Calculated results with some random noise added

According to approximate r2SCAN, S_i, q = +2 in CaF2 (fluorite-type) has a diffusion barrier (in all three dimensions) of 0.89 eV.

According to approximate HSE06, Mg replacing a Hf atom next to Ta at a Hf site in polar orthorhombic HfO2 has a binding energy (positive if they attract) (Mg_Hf(-2) + Ta_Hf(0) → Mg_Hf–Ta_Hf(-2)) of 0.67 eV.

According to approximate HSE06, As on Si's site next to B on C's site in 4H-SiC has a binding energy evaluated at the valence band's top of 0.51 eV.

According to approximate r2SCAN, B_int in fcc Al has a rate-limiting migration barrier (in all three dimensions) of 1.17 eV.